Machine-learning estimates, not calculations

formula; symmetry; system; functional; result
wurtzite ZnO; P63mc; nearest-neighbour configuration of Sb substituting for Zn and Be at an interstitial site; ML-HSE06; binding energy in the neutral charge state 0.12 eV
θ-Al2O3; -; Li on Al's site next to a vacancy of Al; surrogate HSE06; binding energy (positive if they attract) (Li_Al(-2) + v_Al(-1) → Li_Al–v_Al(-3)) -0.39 eV
wurtzite GaN; P63mc; Fe on Ga's site next to Nb on Ga's site; surrogate HSE06; charge-conserving binding energy for Fe_Ga(0) + Nb_Ga(0) → Fe_Ga–Nb_Ga(0) 0.69 eV
anatase TiO2; I41/amd; Ba on Ti's site next to N on O's site; ML-predicted HSE06; neutral complex dissociation energy 2.3 eV
α-quartz O2Si; -; complex formed by substitutional yttrium on the silicon site and vanadium at an interstitial site; ML-predicted HSE06 hybrid DFT; binding energy Eb (Y_Si⁻ + vanadium_i⁰ -> (Y_Si-vanadium_i)⁻, positive means attraction) 0.69 eV
Hf0.5Zr0.5O2 in hafnia's polar orthorhombic form, with Hf and Zr in alternate (001) planes; -; Na on Hf's site next to Ta on Hf's site; ML-predicted HSE06; binding energy (positive if they attract) (between neutral defects) 3.99 eV
wurtzite BeO; P63mc; O_Be-Zn_Be complex; ML-HSE06; pair binding energy at total charge -1 0.88 eV
β-Ga2O3; -; 1NN complex of Sc on the Ga sublattice with an extra Co atom between lattice sites; ML-estimated HSE06; binding energy (positive if they attract) (between neutral defects) 0.07 eV
diamond (C); -; W atom occupying a C site beside Be substituting for C; ML-estimated HSE06; binding energy (positive if they attract) (Fermi level at the valence band's top) 3.62 eV
Ge-I; -; As on Ge's site next to Cd on Ge's site; ML-predicted HSE06; Fermi-level-dependent binding energy at mid-gap 0.96 eV
cubic CdTe; -; Hf_Cd-Na_Cd complex; ML-estimated HSE06; binding energy of the complex formed via Hf_Cd(+2) + Na_Cd(-1) → Hf_Cd–Na_Cd(+1) 0.59 eV
bulk 2H-MoS2; -; O_S-F_i complex; estimated HSE06; charge-conserving binding energy for O_S(0) + F_i(-1) → O_S–F_i(-1) 0.34 eV
rutile SnO2; -; substitutional Al on the Sn sublattice next to Sr substituting for Sn; ML-estimated HSE06; binding energy of the pair in charge state -2 0.4 eV
h-BN; P63/mmc; interstitial Cr atom paired with the Cd_B substitutional defect at nearest-neighbour distance; estimated HSE06; complex binding energy with E_F at the valence band's top 1.23 eV
c-In2O3; -; Lu on In's site next to a vacancy of O; estimated HSE06; binding energy (positive if they attract) (Lu_In(0) + v_O(+2) → Lu_In–v_O(+2)) -0.15 eV
zinc-blende GaAs; -; Be on Ga's site next to Y on Ga's site; estimated HSE06; binding energy of the neutral pair 0.13 eV
ferroelectric orthorhombic HfO2; -; Be_Hf-Zr_Hf complex; surrogate HSE06; binding energy of the complex formed via Be_Hf(-2) + Zr_Hf(0) → Be_Hf–Zr_Hf(-2) 0.12 eV
zinc-blende InP; -; Sc on In's site next to Se on P's site; surrogate HSE06; binding energy (positive if they attract) (Fermi level at the conduction band's bottom) 0.07 eV
zinc-blende ZnSe; -; La on Zn's site next to Sb on Zn's site; ML-predicted HSE06; binding energy in the neutral charge state 0.88 eV
bixbyite Sc2O3; -; Hf_Sc substitutional defect paired with As substituting for O at nearest-neighbour distance; ML-HSE06; defect-pair binding energy for As_O(-1) + Hf_Sc(+1) → As_O–Hf_Sc(0) 0.62 eV
zinc-blende GaP; -; Nb on Ga's site next to interstitial Na; ML-estimated HSE06; binding energy (positive if they attract) (Nb_Ga(0) + Na_i(+1) → Nb_Ga–Na_i(+1)) 0.26 eV
B1 magnesium oxide; -; interstitial hydrogen next to interstitial vanadium; ML-estimated HSE06 hybrid DFT; binding energy E_b (positive = bound) for E_F at midgap -0.31 eV
HfSiO4; I41/amd; In replacing a Si atom paired with La substituting for Si; ML-HSE06; complex binding energy, In_Si(0) + La_Si(+1) → In_Si–La_Si(+1) 0.56 eV
2H-WS2; P63/mmc; B on W's site next to N on S's site; ML-estimated HSE06; binding energy (positive if they attract) (B_W(-1) + N_S(0) → B_W–N_S(-1)) -0.06 eV